Surrogate-model predictions

Q: What does surrogate r2SCAN+rVV10 give for the tetragonal Cr<sub>5</sub>B<sub>3</sub>(112)/orthorhombic BaZnOS(001) interface (remark: this method failed a lab check: work of separation)?
A: The W<sub>sep</sub> is 1.6 J m-2.

Q: What does surrogate r2SCAN+rVV10 give for the cubic ScAs(100)/orthorhombic CuTe(001) interface?
A: The W<sub>sep</sub> is 0.5 J m-2.

Q: What does surrogate r2SCAN+rVV10 give for the cubic SrTl(111)/cubic BaMoO<sub>3</sub>(111) interface?
A: The W<sub>sep</sub> is 2.1 J m-2.

Q: What does surrogate r2SCAN+rVV10 give for I4/mmm ZrH2(101) on I-42d AgGaTe2(110) (remark: this method failed a lab check: work of separation)?
A: The W<sub>sep</sub> is 1.1 J m-2.